Surrogate-model predictions

surrogate r2SCAN+rVV10 predicts that a W₅Si₃(101)/ScRh₃(111) stack has a work of separation of 4.8 J/m².
surrogate r2SCAN+rVV10 predicts that a Co₂AlSi₂(112̄0)/TiW(100) [bcc (100)] stack has a work of separation of 3.8 J/m².
surrogate r2SCAN+rVV10 gives Imm2 Cu2SnTe3(101) on C2/m TaTe2(20-1) a work of separation of 0.4 J/m².
surrogate r2SCAN+rVV10 predicts that a Nb₅Si₃(100)/LaTe(100) stack has a work of separation of 2.1 J/m².
surrogate r2SCAN+rVV10 gives a Ti₃Ge(110)/V₂AlC(0001) stack a work of separation of 4.3 J/m².
surrogate r2SCAN+rVV10 predicts that a K₂Pt(111)/InSe(0001) [P6̄m2] stack has a work of separation of 0.3 J/m².
surrogate r2SCAN+rVV10 predicts that a HfRu(110)/TiIr₃(100) stack has a work of separation of 5.3 J/m².
surrogate r2SCAN+rVV10 predicts that a ZrSiS(001)/LiNbO₂(0001) stack (remark: this method failed a lab check: work of separation) has a work of separation of 0.8 J/m².
surrogate r2SCAN+rVV10 gives a Cu₃Au(111)/ZrB₁₂(111) stack a work of separation of 3.8 J/m².
surrogate r2SCAN+rVV10 gives a BaZnF₄(110)/tetragonal HfO₂(001) stack a work of separation of 1.3 J/m².
surrogate r2SCAN+rVV10 predicts that I4/mcm Ta2Si(112) on Im-3m Li(110) has a work of separation of 2.2 J/m².
surrogate r2SCAN+rVV10 predicts that a tetragonal ZrO₂(001)/ThOTe(001) stack has a work of separation of 0.3 J/m².
surrogate r2SCAN+rVV10 gives a Ni₃S₂(101̄1)/Co₂MnAl(110) stack a work of separation of 2.4 J/m².
surrogate r2SCAN+rVV10 predicts that the rhenium trioxide-structured ReO₃(110)–AgMg(110) interface (remark: this method has passed no lab check, and failed one on pairs that react) has a work of separation of 1.6 J/m².
surrogate r2SCAN+rVV10 gives an InBi(001)/Na₂HgO₂(001) stack (remark: this method failed a lab check: work of separation) a work of separation of 0.3 J/m².
surrogate r2SCAN+rVV10 predicts that Pm-3n Nb3Au(110) on F-43m GaSb(110) (remark: this method failed a lab check: work of separation) has a work of separation of 2.7 J/m².
surrogate r2SCAN+rVV10 predicts that a Cu(110)/Co₂B(211) stack has a work of separation of 3.5 J/m².
surrogate r2SCAN+rVV10 gives a Tc(101̄1)/NdRhO₃(100) stack (remark: this method failed a lab check: work of separation) a work of separation of 3.7 J/m².
surrogate r2SCAN+rVV10 predicts that Fm-3m Ni(100) on R-3m La2GeI2(0001) (remark: this method failed a lab check: work of separation) has a work of separation of 0.6 J/m².
surrogate r2SCAN+rVV10 predicts that an Ir₃Si(001)/Mo(100) stack has a work of separation of 5.8 J/m².
surrogate r2SCAN+rVV10 gives a Sb(0001)/Ga(111) stack a work of separation of 0.7 J/m².
surrogate r2SCAN+rVV10 gives Sr(001) on VSi2(11−21) (C40 structure) (remark: this method has passed no lab check, and failed one on pairs that react) a work of separation of 1.6 J/m².
surrogate r2SCAN+rVV10 gives an As(0001)/RbLuS₂(0001) stack (remark: this method failed a lab check: work of separation) a work of separation of 0.3 J/m².
surrogate r2SCAN+rVV10 predicts that a ScGe(001)/Os(0001) stack has a work of separation of 3.4 J/m².
surrogate r2SCAN+rVV10 predicts that a Cu(110)/TaN(112̄0) [P6̄m2] stack has a work of separation of 3.1 J/m².